Estimated by a model fitted to DFT

According to ML-r2SCAN+rVV10, dihafnium silicide (001) covered by thorium monoselenide (100) has an interface separation energy of 2.2 J m⁻².